Surrogate-model predictions

surrogate r2SCAN+rVV10 predicts that MoC(11-20)/TiGa3(101) has an interface separation energy of 3.7 J/m^2.
surrogate r2SCAN+rVV10 predicts that NiSi2(111)/TeO2(110) (remark: this method failed a lab check: work of separation) has an interface separation energy of 1.6 J/m^2.
surrogate r2SCAN+rVV10 predicts that Fd-3m Si(111) on Fm-3m SrTe(100) has an interface separation energy of 0.9 J/m^2.
surrogate r2SCAN+rVV10 gives RbHoSe2(11-20)/hexagonal CdS(10-10) an interface separation energy of 0.6 J/m^2.